Rh8Zn6Se (P4/mmm)
functional: ML-r²SCAN
shear modulus G: 73 GPa

melt-quenched amorphous Si-Y-O-N (cation ratio Si:Y = 69:31, N/(N+O) = 0.11)
functional: ML-r2SCAN with HSE06's shift
remark: a learned potential made the glass; this method failed a lab check
predicted E_Tauc: 5.6 eV

In2ZnS4 (Fd-3m), Zn vacancy, in the growth that favours it most
functional: ML-r2SCAN with HSE06 band edges
remark: further charges may be stable
formation energy with the Fermi level at midgap: 1.5 eV

junction between In0.9375Ga0.0625As0.375P0.625 and In0.6875Al0.125Ga0.1875As on GaAs(110)
functional: ML-HSE06 with spin–orbit coupling
remark: this method failed a lab check
conduction band discontinuity ΔE_c (positive if higher in In0.6875Al0.125Ga0.1875As): 0.0 eV

melt-quenched amorphous Si-Al-Ta-O-N (cation ratio Si:Al:Ta = 58:27:15, N/(N+O) = 0.37)
functional: ML-r²SCAN
remark: a learned potential made the glass
formation energy: -2.2 eV atom⁻¹

melt-quenched amorphous In0.58Zn0.28Zr0.14Ox
functional: ML-r2SCAN+rVV10
remark: a learned potential made the glass
material density: 6.4 g/cm³

Sr4Ga3Ge9H2N17 (P-1)
functional: ML-r²SCAN
remark: without LO-TO splitting
top zone-centre optical mode: 1615 cm^-1

Ga2SrSb2O (R3m)
functional: ML-r2SCANh
remark: without LO-TO splitting
top zone-centre optical mode: 586 cm^-1

Ir3Al (Cmcm)
functional: ML-r²SCAN
bulk modulus B_0: 295 GPa

Ag2Fe2CrS6 (Imm2)
functional: ML-r2SCAN+rVV10
heat of formation: -0.4 eV atom⁻¹

YAuO3 (C2/m)
functional: ML-r²SCAN
shear modulus G: 47 GPa

SnGe7S8 (R3m), neutral S vacancy, S-rich
functional: ML-r2SCAN+rVV10
formation enthalpy: 2.2 eV